triclinic PtCu₄O₅ in P1 by ML-r²SCAN+U -> largest site-resolved magnetic moment 0.67 μB
triclinic OsAl₈Zn₃O₁₆ in P1 by ML-DFT-r2SCAN -> largest site-resolved magnetic moment 0.88 μB
trigonal Fe₇Ru₂Si₃ in P3̄m1 by ML-DFT-r2SCAN -> largest site-resolved magnetic moment 2.89 μB
tetragonal ordered Ta₀.₅Nb₀.₅Mn₂O₅ in P4mm by ML-r²SCAN+U -> largest site-resolved magnetic moment 4.0 μB